Machine-learning estimates, not calculations

P6$_3$22 BaAl$_2$O$_4$(0001) with a P-3m1 MgO$_2$H$_2$(0001) overlayer was studied in surrogate r²SCAN+rVV10, where its ideal work of separation equals 1.27 J/m^2.

Cmcm InI(010) with a Pm-3m NdZn(110) overlayer was studied in surrogate r²SCAN+rVV10 (remark: this method failed a lab check: work of separation), where its ideal work of separation equals 1.16 J/m^2.

P4/nmm HfSiS(001) on Pnma SrSnO3(010) was studied in surrogate r²SCAN+rVV10 (remark: this method failed a lab check: work of separation), where its ideal work of separation equals 0.89 J/m^2.

P6/mmm ScB$_2$(11-20) with a C2/c Cu$_6$Sn$_5$(001) overlayer was studied in surrogate r²SCAN+rVV10, where its ideal work of separation equals 3.03 J/m^2.

P-3m1 MgCl$_2$(0001) with a P6$_3$mc AlN(10-10) overlayer was studied in surrogate r²SCAN+rVV10, where its ideal work of separation equals 0.32 J/m^2.

Within surrogate r²SCAN+rVV10, I4/mmm Ba$_2$SnO$_4$(001) with a Pm-3m LaSn$_3$(100) overlayer (remark: this method failed a lab check: work of separation) is found to have an ideal work of separation of 0.72 J/m^2.

Within surrogate r²SCAN+rVV10, I-42d CuAlSe$_2$(101) with a P2$_1$2$_1$2 Pd$_7$Se$_4$(010) overlayer (remark: this method failed a lab check: work of separation) is found to have an ideal work of separation of 1.05 J/m^2.

Within surrogate r²SCAN+rVV10, R-3c Fe$_2$O$_3$(10-11) with a Pmmn Ag$_3$Sn(021) overlayer (remark: this method failed a lab check: work of separation) is found to have an ideal work of separation of 1.28 J/m^2.